Surrogate-model predictions

According to ML-predicted DFT-r2SCAN, vacancy-mediated Cr diffusion on the Si sublattice in 4H-SiC (net charge 0) has a migration barrier of 5.28 eV.